Surrogate-model predictions

We ran ML-estimated HSE06 on a complex of Br at a site normally held by O and Fe at a site normally held by Si at nearest-neighbour separation in α-quartz SiO2 (P3221) and found that its neutral-state association energy is 5.58 eV.

When the Ca_Ga substitutional defect paired with As substituting for Ga at nearest-neighbour distance in zinc-blende GaAs (F-43m) is calculated with surrogate HSE06, the Fermi-level-dependent binding energy at the valence band's top is 0.7 eV.

We ran surrogate HSE06 on a single H interstitial in the first coordination shell of F substituting for S in tungstenite (WS2) (P63/mmc) and found that its reaction energy gain for F_S(0) + H_i(-1) → F_S–H_i(-1) is 1.16 eV.

We ran ML-estimated HSE06 on a complex of Br substituting for O and Ca in place of one Al atom in α-Al2O3 and found that its binding energy (positive if they attract) (Br_O(+1) + Ca_Al(+1) → Br_O–Ca_Al(+2)) is 0.93 eV.

We ran ML-predicted HSE06 on substitutional tin on the aluminum sublattice paired with zinc substituting for aluminum in 2H-AlN and found that its binding energy (attraction positive) for Sn_Al(+1) + Zn_Al(-1) → Sn_Al–Zn_Al(0) is 0.59 eV.

When one H atom in an interstitial position immediately neighbouring the Hf-on-Ga substitution in alpha-GaN is calculated with estimated HSE06, the pair binding energy for a Fermi level at the conduction band's bottom is 1.19 eV.

We ran ML-HSE06 on Ag on the Cd site next to Na substituting for Cd in zinc-blende CdTe and found that its fixed-charge binding energy for Ag_Cd(0) + Na_Cd(-1) + h⁺ → Ag_Cd–Na_Cd(0) is 0.17 eV.

We ran ML-HSE06 on the Li interstitial paired with Lu at a site normally held by Hf at nearest-neighbour distance in polar orthorhombic HfO2 and found that its binding energy (positive if they attract) (Fermi level at mid-gap) is 0.28 eV.

When the Be_Zn-Sc_In complex in InGaZnO4 (P2/m) (an ordered alloy) is calculated with ML-predicted HSE06, the complex binding energy for total charge 0 is 0.01 eV.

We ran ML-estimated HSE06 on a fluorine atom occupying a carbon site beside an arsenic atom occupying a carbon site in C (Fd-3m) and found that its E_B (neutral) is 5.73 eV.

We ran ML-HSE06 on the Cu_i-H_i complex in c-Si and found that its charge-conserving binding energy for Cu_i(+1) + H_i(-1) → Cu_i–H_i(0) is 1.29 eV.

We ran surrogate HSE06 on interstitial N paired with the B-on-C substitution at nearest-neighbour distance in 4H-SiC (P63mc) and found that its binding energy (attraction positive) for B_C(-1) + N_i(+1) → B_C–N_i(0) is 1.85 eV.

When the first-neighbour pair formed by the F-on-O substitution and the S-on-O substitution in alpha-quartz GeO2 (P3121) is calculated with surrogate HSE06, the energy gain upon F_O(-1) + S_O(0) → F_O–S_O(-1) is 0.7 eV.

When a complex of carbon on the germanium site and carbon at a silicon site in zinc-blende SiGe (an ordered alloy) is calculated with estimated HSE06, the binding energy in the neutral charge state is -0.69 eV.

We ran ML-HSE06 on an extra F atom between lattice sites next to one Ag atom in place of a host B atom in cubic BN and found that its stabilization energy of the pair in Ag_B(0) + F_i(-1) → Ag_B–F_i(-1) is 1.9 eV.

We ran surrogate HSE06 on a nearest-neighbor pair of a cobalt atom at an interstitial site and antimony substituting for gallium in zinc-blende GaP (F-43m) and found that its energy gain upon Sb_Ga(0) + Co_i(0) → Sb_Ga–Co_i(0) is 0.38 eV.

When a C atom occupying a Ga site paired with a Cu interstitial in β-Ga2O3 is calculated with ML-estimated HSE06, the binding energy (positive if they attract) (Fermi level at the conduction band's bottom) is 2.48 eV.

When tungsten replacing a hafnium atom beside carbon replacing an oxygen atom in hafnon, HfSiO4 is calculated with ML-predicted HSE06, the binding energy of the -1 complex is 2.03 eV.

When Re on Zn's site next to interstitial H in wurtzite ZnO is calculated with ML-predicted HSE06, the stabilization energy of the pair in Re_Zn(+1) + H_i(+1) + e⁻ → Re_Zn–H_i(+1) is -0.33 eV.

We ran surrogate HSE06 on the As_O-V_In pair in cubic In2O3 and found that its stabilization energy of the pair in As_O(+2) + v_In(0) → As_O–v_In(+2) is 6.46 eV.

When the nearest-neighbour pair of Cl substituting for Ge and a single Si atom replacing Ge in diamond-cubic Ge (Fd-3m) is calculated with ML-predicted HSE06, the binding energy (positive if they attract) (Fermi level at the valence band's top) is -0.01 eV.

When a single In vacancy adjacent to the Ni_i defect in ZB InP is calculated with estimated HSE06, the defect-pair binding energy for v_In(-2) + Ni_i(0) → v_In–Ni_i(-2) is 1.54 eV.

When Ge on Mg's site next to P on Mg's site in MgO (Fm-3m) is calculated with estimated HSE06, the reaction energy gain for Ge_Mg(0) + P_Mg(+1) → Ge_Mg–P_Mg(+1) is 1.28 eV.

We ran ML-predicted HSE06 on Ti occupying one In site in the first coordination shell of B at a site normally held by In in CuAu-type InGaAs2 (an ordered alloy) and found that its Fermi-level-dependent binding energy at the conduction band's bottom is -0.09 eV.

When a nearest-neighbor pair of phosphorus substituting for fluorine and substitutional lutetium on the calcium sublattice in fluorite CaF2 is calculated with ML-estimated HSE06, the binding energy when E_F lies at the conduction band's bottom is 0.72 eV.

When a F_O substitution beside substitutional Ba on the Zr sublattice in monoclinic ZrO2 (P21/c) is calculated with surrogate HSE06, the binding energy when E_F lies at mid-gap is 0.9 eV.

When sodium at a titanium site beside potassium replacing a titanium atom in rutile TiO2 (P42/mnm) is calculated with surrogate HSE06, the binding energy (positive if they attract) (K_Ti(-1) + Na_Ti(-3) → K_Ti–Na_Ti(-4)) is 0.42 eV.

When P occupying one Sn site adjacent to Ti occupying one Sn site in rutile SnO2 is calculated with estimated HSE06, the binding energy evaluated at mid-gap is 0.25 eV.